Surrogate-model predictions

| formula | theory | remark | result |
|---|---|---|---|
| orthorhombic CaZrO₃(010)/tetragonal LaOCl(001) | estimated r2SCAN+rVV10 | - | work per unit area to separate the interface into two free surfaces 0.72 J/m^2 |
| rhombohedral PtTe(0001)/trigonal CaZn₂P₂(0001) | estimated r2SCAN+rVV10 | this method failed a lab check: work of separation | work per unit area to separate the interface into two free surfaces 0.86 J/m^2 |
| body-centered cubic Ta(110)/monoclinic InGa₃N₄(010) [wurtzite (11-20)] | estimated r2SCAN+rVV10 | this method failed a lab check: work of separation | work per unit area to separate the interface into two free surfaces 3.52 J/m^2 |
| Al3Sc(111) on CoSi(001) (FeSi structure) | estimated r2SCAN+rVV10 | this method has passed no lab check, and failed one on pairs that react | reversible work per unit area to separate the interface into two free surfaces 3.01 J/m^2 |
| Na(110) on Hf-ended SrHfO3(101) (orthorhombic perovskite structure) | estimated r2SCAN+rVV10 | this method failed a lab check: a work of adhesion's change between two substrates | reversible work per unit area to separate the interface into two free surfaces 0.8 J/m^2 |
| Ir(111)–LaInO₃(010) interface | estimated r2SCAN+rVV10 | this method failed a lab check: a work of adhesion's change between two substrates | reversible work per unit area to separate the interface into two free surfaces 1.99 J/m^2 |
| bcc Cr(111)/hexagonal BaAg₅(101̄0) | estimated r2SCAN+rVV10 | - | work per unit area to separate the interface into two free surfaces 2.49 J/m^2 |
| tetragonal Nb₅Ge₃(110)/cubic CoAl(110) | estimated r2SCAN+rVV10 | - | work per unit area to separate the interface into two free surfaces 3.74 J/m^2 |
| Re(0001) on Ni2Si(210) (Co2Si structure) | estimated r2SCAN+rVV10 | this method has passed no lab check, and failed one on pairs that react | reversible work per unit area to separate the interface into two free surfaces 4.34 J/m^2 |
| tetragonal MoO₂(100)/cubic Ir(110) | estimated r2SCAN+rVV10 | - | work per unit area to separate the interface into two free surfaces 2.78 J/m^2 |
| CsCl-type HoRh(110)/face-centered cubic Pt(111) | estimated r2SCAN+rVV10 | - | work per unit area to separate the interface into two free surfaces 4.14 J/m^2 |
| cubic PrH₂(110)/cubic MgTe₂(110) | estimated r2SCAN+rVV10 | this method failed a lab check: work of separation | work per unit area to separate the interface into two free surfaces 1.59 J/m^2 |